Estimated by a model fitted to DFT

Calculations on trigonal HfTe2(0001) with a cubic Pt(100) overlayer with estimated r²SCAN+rVV10 yield an ideal work of separation (W_sep) of 1.51 J/m^2.
With estimated r²SCAN+rVV10, we obtain for cubic NaCl(100) with a hexagonal NbAu2(10-11) overlayer (remark: this method failed a lab check: work of separation) an ideal work of separation (W_sep) of 0.56 J/m^2.
Calculations on orthorhombic YF3(010) with a cubic ErMg(100) overlayer with estimated r²SCAN+rVV10 (remark: this method failed a lab check: work of separation) yield an ideal work of separation (W_sep) of 0.97 J/m^2.
With estimated r²SCAN+rVV10, we obtain for Pm-3m HfIr3(100) on P-43m Cu3TaS4(100) (remark: this method failed a lab check: work of separation) an ideal work of separation (W_sep) of 1.96 J/m^2.
Calculations on tetragonal Nb3B2(110) with a monoclinic TaAs2(10-1) overlayer with estimated r²SCAN+rVV10 yield an ideal work of separation (W_sep) of 3.93 J/m^2.
Calculations on tetragonal BiOI(001) with a tetragonal RuO2(100) overlayer with estimated r²SCAN+rVV10 (remark: this method failed a lab check: work of separation) yield an ideal work of separation (W_sep) of 0.23 J/m^2.
Calculations on rhombohedral CaCN2(01-12) with a tetragonal RuO2(100) overlayer with estimated r²SCAN+rVV10 (remark: this method failed a lab check: work of separation) yield an ideal work of separation (W_sep) of 0.87 J/m^2.
With estimated r²SCAN+rVV10, we obtain for Fm-3m YSb(100) on C2/m TaAs2(10-1) an ideal work of separation (W_sep) of 0.98 J/m^2.
Calculations on tetragonal SrZnF4(001) with a cubic Pd(100) overlayer with estimated r²SCAN+rVV10 (remark: this method failed a lab check: work of separation) yield an ideal work of separation (W_sep) of 0.59 J/m^2.
Calculations on Fm-3m Pt(111) on P63/mmc Co(10-10) with estimated r²SCAN+rVV10 yield an ideal work of separation (W_sep) of 4.62 J/m^2.
With estimated r²SCAN+rVV10, we obtain for cubic SrO(100) with a cubic Li2Te(110) overlayer an ideal work of separation (W_sep) of 0.48 J/m^2.
Calculations on P21/c Co2Al9(101) on P63/mmc Mg(10-10) with estimated r²SCAN+rVV10 yield an ideal work of separation (W_sep) of 2.1 J/m^2.
Calculations on Pnma NiGe(011) on Fm-3m SrS(100) with estimated r²SCAN+rVV10 (remark: this method failed a lab check: work of separation) yield an ideal work of separation (W_sep) of 0.64 J/m^2.
With estimated r²SCAN+rVV10, we obtain for hexagonal TaB2(10-11) with a tetragonal CrO2(110) overlayer an ideal work of separation (W_sep) of 1.89 J/m^2.
Calculations on rhombohedral Ca2PI(10-14) with a cubic YP(100) overlayer with estimated r²SCAN+rVV10 (remark: this method failed a lab check: work of separation) yield an ideal work of separation (W_sep) of 0.56 J/m^2.
With estimated r²SCAN+rVV10, we obtain for Pm-3m TiRu(110) on Cmcm NiB(111) an ideal work of separation (W_sep) of 4.49 J/m^2.
With estimated r²SCAN+rVV10, we obtain for hexagonal MoTe2(0001) with a cubic LaS(100) overlayer (remark: this method failed a lab check: work of separation) an ideal work of separation (W_sep) of 0.8 J/m^2.
With estimated r²SCAN+rVV10, we obtain for cubic Ag(111) with a tetragonal Nb5Ge3(101) overlayer an ideal work of separation (W_sep) of 2.36 J/m^2.
With estimated r²SCAN+rVV10, we obtain for tetragonal ZrO2(100) with a cubic Mg2Si(110) overlayer an ideal work of separation (W_sep) of 1.39 J/m^2.
Calculations on Pm-3m NdZn(110) on Ibam Ti6Ge5(110) with estimated r²SCAN+rVV10 yield an ideal work of separation (W_sep) of 2.52 J/m^2.
Calculations on tetragonal FeNi(001) with an orthorhombic W2C(010) overlayer with estimated r²SCAN+rVV10 yield an ideal work of separation (W_sep) of 5.1 J/m^2.
With estimated r²SCAN+rVV10, we obtain for orthorhombic Rb2PtS2(011) with a trigonal HfS2(0001) overlayer an ideal work of separation (W_sep) of 0.45 J/m^2.
With estimated r²SCAN+rVV10, we obtain for trigonal Rb2PtC2(11-20) with an orthorhombic Mo2C(010) overlayer (remark: this method failed a lab check: work of separation) an ideal work of separation (W_sep) of 1.6 J/m^2.
With estimated r²SCAN+rVV10, we obtain for Pnnm NiSb2(010) on P42/m PdS(101) (remark: this method failed a lab check: work of separation) an ideal work of separation (W_sep) of 1.28 J/m^2.
With estimated r²SCAN+rVV10, we obtain for orthorhombic InS(010) with a cubic Co2MnGe(111) overlayer (remark: this method failed a lab check: work of separation) an ideal work of separation (W_sep) of 2.5 J/m^2.
With estimated r²SCAN+rVV10, we obtain for tetragonal CuGaSe2(103) with a rhombohedral Ni3S2(01-12) overlayer (remark: this method failed a lab check: work of separation) an ideal work of separation (W_sep) of 1.59 J/m^2.
Calculations on tetragonal MgF2(101) with a tetragonal MnIr(101) overlayer with estimated r²SCAN+rVV10 (remark: this method failed a lab check: work of separation) yield an ideal work of separation (W_sep) of 1.07 J/m^2.
With estimated r²SCAN+rVV10, we obtain for cubic Ni(111) with a cubic HoTl(110) overlayer an ideal work of separation (W_sep) of 3.21 J/m^2.
With estimated r²SCAN+rVV10, we obtain for Ag(001) on WSi2(101) (molybdenum disilicide structure) (remark: this method has passed no lab check, and failed one on pairs that react) a separation work of 2.32 J/m^2.
With estimated r²SCAN+rVV10, we obtain for Pm-3m Cu3Au(110) on Cmce Ga(111) an ideal work of separation (W_sep) of 2.51 J/m^2.
With estimated r²SCAN+rVV10, we obtain for cubic SrMg(110) with a cubic Ta3Al2C(110) overlayer an ideal work of separation (W_sep) of 2.33 J/m^2.
Calculations on rhombohedral RbHoO2(10-11) with a cubic Ac(111) overlayer with estimated r²SCAN+rVV10 (remark: this method failed a lab check: work of separation) yield an ideal work of separation (W_sep) of 0.92 J/m^2.